Machine-learning estimates (not calculations):

Calculations on the junction between InGaAs (75% In) and Al₀.₅Ga₀.₅As₀.₇₅P₀.₂₅ (substrate: GaAs(001)) with ML-HSE06+SOC (remark: this method failed a lab check) yield a hole barrier from the first layer into the second of 0.61 eV.
With ML-r2SCAN+rVV10, we obtain for glassy gallium-tellurium-selenium (32 at.% Ga, 47 at.% Te and 21 at.% Se) (remark: a learned potential made the glass) a Young's modulus of 26.0 GPa.
With ML-r2SCAN with HSE06 band edges, we obtain for Ti2N on Si(001), with segregated B (remark: this method failed a lab check) an electron barrier of 0.42 eV.
Calculations on Pd and Cs on each other's sites in Cs2Pd6B3 (P-3) (charge: 0) with ML-r²SCAN yield an energy to exchange two nearby atoms of 3.07 eV.
With ML-RPBE, we obtain for the (010) surface of TiSi39C40 (Cm) an adsorption energy of C by RPBE of 2.53 eV.
With ML-r²SCAN, we obtain for Mg₂SbN₃ (Cmc2₁, orthorhombic) (remark: without LO-TO splitting) a top optical phonon of 727 cm⁻¹.
With ML-r2SCAN+rVV10, we obtain for P-31m Ta2N(11-2-1) on P-62m Yb3Ni5(10-10) (remark: this method failed a lab check) a work of separation of 3.83 J/m².
With ML-r2SCAN+rVV10, we obtain for glassy Ga-Sn-O (cation ratio Ga:Sn = 63:37) (remark: a learned potential made the glass) a density of 5.89 g/cm³.